{"compound": "monoclinic MnHf₂Ti₂", "space_group": "C2/m, #12", "method": "ML-DFT (r2SCAN)", "bare intraband plasma frequency ħω_p [eV]": 2.7}
{"compound": "La2Ce7Mg3Ga4", "space_group": "P3", "method": "ML-DFT (r2SCAN)", "bare intraband plasma frequency ħω_p [eV]": 1.3}
{"compound": "tetragonal Zn₁₄FeCuPt₅", "space_group": "I4/mmm, #139", "method": "ML-DFT (r2SCAN)", "bare intraband plasma frequency ħω_p [eV]": 4.9}
{"compound": "monoclinic Zn₂AgGa₂Al₂", "space_group": "C2/m, #12", "method": "ML-DFT (r2SCAN)", "bare intraband plasma frequency ħω_p [eV]": 8.0}
{"compound": "orthorhombic Pd₈NiGa₂", "space_group": "Immm, #71", "method": "ML-DFT (r2SCAN)", "bare intraband plasma frequency ħω_p [eV]": 3.5}
{"compound": "ScNi4Y3", "space_group": "I4/mmm", "method": "ML-DFT (r2SCAN)", "bare intraband plasma frequency ħω_p [eV]": 5.5}
{"compound": "orthorhombic Sc₃Ni₃Si₂", "space_group": "Pnma, #62", "method": "ML-DFT (r2SCAN)", "bare intraband plasma frequency ħω_p [eV]": 2.4}
{"compound": "rhombohedral SrNi₂Cu", "space_group": "R-3m, #166", "method": "ML-DFT (r2SCAN)", "bare intraband plasma frequency ħω_p [eV]": 4.6}
{"compound": "cubic Nb₃₀V₃Fe₂Mo₄", "space_group": "Pm-3m, #221", "method": "ML-DFT (r2SCAN)", "bare intraband plasma frequency ħω_p [eV]": 5.2}
{"compound": "rhombohedral Ba₄Hf₆Zr₅N₅", "space_group": "R3m, #160", "method": "ML-DFT (r2SCAN)", "bare intraband plasma frequency ħω_p [eV]": 2.2}
{"compound": "hexagonal Zr₃Ir₂Cu₃", "space_group": "P-62m, #189", "method": "ML-DFT (r2SCAN)", "bare intraband plasma frequency ħω_p [eV]": 3.6}
{"compound": "La3Ho2Mg2Sc3Te30", "space_group": "Pmmn", "method": "ML-DFT (r2SCAN)", "bare intraband plasma frequency ħω_p [eV]": 4.0}
{"compound": "monoclinic YPd₄Au₅", "space_group": "C2/m, #12", "method": "ML-DFT (r2SCAN)", "bare intraband plasma frequency ħω_p [eV]": 4.4}
{"compound": "In9Sn3Bi2Pd3", "space_group": "Immm", "method": "ML-DFT (r2SCAN)", "bare intraband plasma frequency ħω_p [eV]": 4.4}
{"compound": "cubic RhIrZnSb", "space_group": "F-43m, #216", "method": "ML-DFT (r2SCAN)", "bare intraband plasma frequency ħω_p [eV]": 5.2}
{"compound": "monoclinic MoRu₂", "space_group": "C2/m, #12", "method": "ML-DFT (r2SCAN)", "bare intraband plasma frequency ħω_p [eV]": 5.7}
{"compound": "CoAl5", "space_group": "R-3c", "method": "ML-DFT (r2SCAN)", "bare intraband plasma frequency ħω_p [eV]": 3.8}
{"compound": "orthorhombic Ti₁₅Mn₂NbIn₅N₃", "space_group": "Imm2, #44", "method": "ML-DFT (r2SCAN)", "bare intraband plasma frequency ħω_p [eV]": 1.6}
{"compound": "Mn2TaIn", "space_group": "P4/mmm", "method": "ML-DFT (r2SCAN)", "bare intraband plasma frequency ħω_p [eV]": 4.0}
{"compound": "tetragonal LaY₂Fe", "space_group": "P4/mmm, #123", "method": "ML-DFT (r2SCAN)", "bare intraband plasma frequency ħω_p [eV]": 3.7}
{"compound": "CaNi2", "space_group": "Imma", "method": "ML-DFT (r2SCAN)", "bare intraband plasma frequency ħω_p [eV]": 3.2}
{"compound": "hexagonal La₆Mg₃V₆Re₂Ru₃", "space_group": "P6₃cm, #185", "method": "ML-DFT (r2SCAN)", "bare intraband plasma frequency ħω_p [eV]": 1.7}
{"compound": "monoclinic NbNi₂₂Ag₁₅", "space_group": "C2/m, #12", "method": "ML-DFT (r2SCAN)", "bare intraband plasma frequency ħω_p [eV]": 3.8}
{"compound": "YCrPd", "space_group": "I4mm", "method": "ML-DFT (r2SCAN)", "bare intraband plasma frequency ħω_p [eV]": 3.2}